# Surrogate-model predictions for materials that may not exist

Pt alloyed with Mn (T = 600 K) / ML-r2SCAN meta-GGA / free energy of segregation to grain boundaries: 0.09 eV
W alloyed with La (T = 600 K) / ML-r2SCAN meta-GGA / free energy of segregation to grain boundaries: -2.70 eV
Al alloyed with P (T = 750 K) / ML-r2SCAN meta-GGA / free energy of segregation to grain boundaries: -0.57 eV
Pt alloyed with Ti (T = 400 K) / ML-r2SCAN meta-GGA / free energy of segregation to grain boundaries: -0.02 eV
La in Ni at 800 K / ML-r2SCAN meta-GGA / free energy of segregation to grain boundaries: -2.19 eV
P in Al at 900 K / ML-r2SCAN meta-GGA / free energy of segregation to grain boundaries: -0.56 eV
Hg impurity in HCP Co at T = 400 K / ML-r2SCAN meta-GGA / free energy of segregation to grain boundaries: -0.66 eV
Cu alloyed with Tl (T = 400 K) / ML-r2SCAN meta-GGA / free energy of segregation to grain boundaries: -0.77 eV
Pd alloyed with Au (T = 550 K) / ML-r2SCAN meta-GGA / free energy of segregation to grain boundaries: -0.16 eV
Li in Ir at 600 K / ML-r2SCAN meta-GGA / free energy of segregation to grain boundaries: -0.37 eV
Mo alloyed with Se (T = 650 K) / ML-r2SCAN meta-GGA / free energy of segregation to grain boundaries: -1.46 eV
Pt alloyed with S (T = 700 K) / ML-r2SCAN meta-GGA / free energy of segregation to grain boundaries: -1.18 eV
Ti alloyed with Co (T = 700 K) / ML-r2SCAN meta-GGA / free energy of segregation to grain boundaries: -0.66 eV
Cu alloyed with In (T = 450 K) / ML-r2SCAN meta-GGA / free energy of segregation to grain boundaries: -0.57 eV
Pd alloyed with Sn (T = 750 K) / ML-r2SCAN meta-GGA / free energy of segregation to grain boundaries: -0.23 eV
Cu alloyed with Ga (T = 700 K) / ML-r2SCAN meta-GGA / free energy of segregation to grain boundaries: -0.22 eV
Ru alloyed with Ti (T = 850 K) / ML-r2SCAN meta-GGA / free energy of segregation to grain boundaries: -0.28 eV
Co alloyed with Be (T = 500 K) / ML-r2SCAN meta-GGA / free energy of segregation to grain boundaries: -0.32 eV
Mo alloyed with Al (T = 600 K) / ML-r2SCAN meta-GGA / free energy of segregation to grain boundaries: -0.24 eV
N in W at 550 K / ML-r2SCAN meta-GGA / free energy of segregation to grain boundaries: -2.86 eV
Mo alloyed with Mn (T = 900 K) / ML-r2SCAN meta-GGA / free energy of segregation to grain boundaries: -0.37 eV
Cu alloyed with Ca (T = 800 K) / ML-r2SCAN meta-GGA / free energy of segregation to grain boundaries: -1.33 eV
Sr in Pt at 600 K / ML-r2SCAN meta-GGA / free energy of segregation to grain boundaries: -1.50 eV
Sr impurity in HCP Co at T = 700 K / ML-r2SCAN meta-GGA / free energy of segregation to grain boundaries: -1.85 eV
W alloyed with Sn (T = 900 K) / ML-r2SCAN meta-GGA / free energy of segregation to grain boundaries: -1.51 eV
Rh alloyed with Zn (T = 600 K) / ML-r2SCAN meta-GGA / free energy of segregation to grain boundaries: -0.24 eV
Ni alloyed with Au (T = 850 K) / ML-r2SCAN meta-GGA / free energy of segregation to grain boundaries: -0.59 eV
Cu alloyed with As (T = 500 K) / ML-r2SCAN meta-GGA / free energy of segregation to grain boundaries: -0.62 eV
Al alloyed with Ba (T = 650 K) / ML-r2SCAN meta-GGA / free energy of segregation to grain boundaries: -2.23 eV
Mn in Ag at 450 K / ML-r2SCAN meta-GGA / free energy of segregation to grain boundaries: -0.01 eV
Cu alloyed with Au (T = 650 K) / ML-r2SCAN meta-GGA / free energy of segregation to grain boundaries: -0.33 eV
Al alloyed with Cl (T = 700 K) / ML-r2SCAN meta-GGA / free energy of segregation to grain boundaries: -1.40 eV